Please note that all values here are machine-learned estimates of the indicated method's results, not actual calculations or measurements. Some random noise has been added.

Based on surrogate r2SCAN, the interface segregation energy (lowest-energy interface site minus semiconductor bulk site) for one Au atom in an interstitial position at the Ge(110) face beneath a layer of Ag (remark: an idealized interface) is estimated at -1.7 eV.
Surrogate r2SCAN | the WB (relaxed from COD 9008954)/Si(110) interface with C on a host lattice site (remark: an idealized interface) | interfacial dopant segregation energy | -0.3 eV
Next is Sn (white tin) on Ge(111) with an extra vanadium atom between lattice sites at the interface (remark: an idealized interface), where surrogate r2SCAN puts the minimum segregation energy (interface minus semiconductor interior, at the most favourable site) at -3.06 eV.
Note on the Ca/Si(001) interface with an extra Cu atom between lattice sites (remark: an idealized interface): segregation energy (final minus initial energy as the dopant leaves the semiconductor interior for the best interface site) with surrogate r2SCAN is about -1.5 eV.
The interfacial dopant segregation energy that surrogate r2SCAN assigns to the As_Ge substitutional defect at the HfSn (relaxed from COD 2310242)/Ge(001) interface (remark: an idealized interface) is -1.92 eV.
Result for an interface between Sn (white tin) and Si(111) containing substitutional Ga (remark: an idealized interface), surrogate r2SCAN level, interfacial segregation energy (energy at the preferred interface site, taking the semiconductor interior as zero): -1.0 eV.
Here the dopant segregation energy (positive if the dopant prefers the semiconductor interior to every interface site) for an interface between ScAs and Ge(111) containing interstitial Li (remark: an idealized interface) is given by surrogate r2SCAN as 0.0 eV.
Surrogate r2SCAN | the Mg-on-Si substitution at the plane of contact between Pd and SiGe(001) (remark: an idealized interface) | interfacial segregation energy (energy at the preferred interface site, taking the semiconductor interior as zero) | -2.5 eV
The short answer is that the surrogate r2SCAN interfacial segregation energy for interstitial Fe at the interface between AuZn and Si(110) (remark: an idealized interface) is about -1.4 eV.
The entry for interstitial Cl at the buried interface of Rh2Si-covered Si(110) (remark: an idealized interface) records the surrogate r2SCAN segregation energy as -3.20 eV.
Note on one Sn atom in place of a host Si atom at the interface of Ta2B on Si(001) (remark: an idealized interface): best-site segregation energy (interface minus semiconductor interior) with surrogate r2SCAN is -0.3 eV.
For an interstitial Cl atom at the interface that Ge(001) forms with amorphous La0.6Al0.4O1.5 (remark: an idealized interface; a learned potential made the glass), we find the surrogate r2SCAN interface segregation energy (referenced to the dopant inside the semiconductor, negative if the best interface site attracts it) to be -3.5 eV.
If you need the dopant segregation energy (best interface site relative to the semiconductor interior, negative if the interface is preferred) for a substitutional C atom in the interfacial region of MnSi/Ge(001) (remark: an idealized interface), surrogate r2SCAN gives -1.13 eV.
The surrogate r2SCAN number for the segregation energy (energy change on moving the dopant from inside the semiconductor to its most stable interface site) of Se occupying one Si site sitting between the Mo film and the SiGe(001) surface (remark: an idealized interface) is -1.9 eV.
Density functional theory with surrogate r2SCAN puts the interface segregation energy for interstitial Nb at the junction of NiGe (MnP type) and Si(001) (remark: an idealized interface) at -2.0 eV.
Going by surrogate r2SCAN, the segregation energy (final minus initial energy as the dopant leaves the semiconductor interior for the best interface site) for the Ni3Si/Ge(110) interface with an extra B atom between lattice sites (remark: an idealized interface) should be about -3.00 eV.
The surrogate r2SCAN number for the segregation energy (minimum dopant energy over interface sites minus its energy within the semiconductor) of the H_i defect where Er meets Si(001) (remark: an idealized interface) is about -2.3 eV.
